# A fitted model's guesses for possibly hypothetical materials (not simulated directly)

When the In<sub>0.0625</sub>Al<sub>0.875</sub>Ga<sub>0.0625</sub>As/Si<sub>1−x</sub>Ge<sub>x</sub> (x = 0.75) interface grown on Ge(110) is calculated with ML-HSE06 + SOC (remark: this method failed a lab check), the CBO (Si<sub>0.25</sub>Ge<sub>0.75</sub> − In<sub>0.0625</sub>Al<sub>0.875</sub>Ga<sub>0.0625</sub>As) is -0.09 eV.